# Predictions of a model fitted to DFT for materials that may not exist (not simulated directly)

ML-DFT-r2SCAN run on Sn2ZnBa2 in No. 166 finished: resistivity × MFP, worst axis = 275 ×10⁻¹⁶ Ω m²
ML-DFT-r2SCAN run on La2Pt3GaAl4 in P-4m2 finished: resistivity × MFP, worst axis = 41.0 ×10⁻¹⁶ Ω m²
ML-DFT-r2SCAN run on PtCaGe in No. 129 finished: resistivity × MFP, worst axis = 33.1 ×10⁻¹⁶ Ω m²
ML-DFT-r2SCAN run on Au13Pt3 in No. 38 finished: resistivity × MFP, worst axis = 12.7 ×10⁻¹⁶ Ω m²
ML-DFT-r2SCAN run on In2IrNiBi in No. 119 finished: resistivity × MFP, worst axis = 18.2 ×10⁻¹⁶ Ω m²
ML-DFT-r2SCAN run on Ti6FeNi in I4/mmm finished: resistivity × MFP, worst axis = 19.5 ×10⁻¹⁶ Ω m²
ML-DFT-r2SCAN run on Y3Al4Cu4Rh in C2 finished: resistivity × MFP, worst axis = 21.1 ×10⁻¹⁶ Ω m²
ML-DFT-r2SCAN run on Cu2Co15Al6La38 in No. 15 finished: resistivity × MFP, worst axis = 50 ×10⁻¹⁶ Ω m²
ML-DFT-r2SCAN run on W2Nb3SiB2 in No. 42 finished: resistivity × MFP, worst axis = 16.8 ×10⁻¹⁶ Ω m²
ML-DFT-r2SCAN run on Cu4PrBa2O8 in No. 65 finished: resistivity × MFP, worst axis = 444 ×10⁻¹⁶ Ω m²
ML-DFT-r2SCAN run on In2HgMg in No. 123 finished: resistivity × MFP, worst axis = 9.1 ×10⁻¹⁶ Ω m²
ML-DFT-r2SCAN run on PdNiMg4La2 in No. 38 finished: resistivity × MFP, worst axis = 41.0 ×10⁻¹⁶ Ω m²
ML-DFT-r2SCAN run on Pt5Cu2Bi in I4/mmm finished: resistivity × MFP, worst axis = 19.1 ×10⁻¹⁶ Ω m²
ML-DFT-r2SCAN run on La2GeSr in No. 63 finished: resistivity × MFP, worst axis = 113 ×10⁻¹⁶ Ω m²
ML-DFT-r2SCAN run on Ti4SrMg in No. 71 finished: resistivity × MFP, worst axis = 69 ×10⁻¹⁶ Ω m²
ML-DFT-r2SCAN run on AuScIn2C in No. 123 finished: resistivity × MFP, worst axis = 19.4 ×10⁻¹⁶ Ω m²
ML-DFT-r2SCAN run on Sn6Ni17Fe3Ge5 in No. 6 finished: resistivity × MFP, worst axis = 43.1 ×10⁻¹⁶ Ω m²
ML-DFT-r2SCAN run on U5CdGeAu in No. 65 finished: resistivity × MFP, worst axis = 36.6 ×10⁻¹⁶ Ω m²
ML-DFT-r2SCAN run on AlZnFe4 in No. 65 finished: resistivity × MFP, worst axis = 12.5 ×10⁻¹⁶ Ω m²
ML-DFT-r2SCAN run on Al2Ba3Ge2 in No. 71 finished: resistivity × MFP, worst axis = 320 ×10⁻¹⁶ Ω m²
ML-DFT-r2SCAN run on Pd3Pt2Mg4 in No. 180 finished: resistivity × MFP, worst axis = 17.0 ×10⁻¹⁶ Ω m²
ML-DFT-r2SCAN run on InZn3Sr2 in No. 69 finished: resistivity × MFP, worst axis = 20.5 ×10⁻¹⁶ Ω m²
ML-DFT-r2SCAN run on CdCo2Sm2 in No. 127 finished: resistivity × MFP, worst axis = 35.4 ×10⁻¹⁶ Ω m²
ML-DFT-r2SCAN run on Ni3MoTi4 in No. 25 finished: resistivity × MFP, worst axis = 22.1 ×10⁻¹⁶ Ω m²